# Properties predicted by machine learning for known or invented materials (not simulated directly)

With ML-r2SCAN+rVV10, we obtain for Ca4InP14Cl3 (space group Pm) (remark: without LO-TO splitting) an ω_max(Γ) of 478 cm⁻¹. Calculations on LaGaxSc1−xO3 (x = 0.75)/yttrium indium oxide on a (001) SrZrO3 substrate with an ML model of a dielectric-dependent hybrid with spin–orbit coupling (remark: this method failed a lab check) yield a valence band step from the second layer to the first layer of -0.05 eV. Calculations on Im-3m chromium(111) on a R-3m barium hexafluorogermanate (10-10) substrate with ML-r2SCAN+rVV10 with HSE06 band edges (remark: this method failed a lab check) yield a Schottky barrier to the conduction band of 1.43 eV. With ML-r2SCAN+rVV10 with HSE06 band edges, we obtain for the As_S defect in SrS3 (space group Aea2) (remark: further charges may be stable) a (-/0) acceptor level above the valence band of 0.91 eV.